{"compound": "trigonal InMgO₃", "space_group": "P-31m, #162", "method": "ML-r2SCAN", "direction-averaged phonon thermal conductivity of the isotopically pure crystal at room temperature from the Boltzmann transport equation with r2SCAN [W m-1 K-1]": 10.7}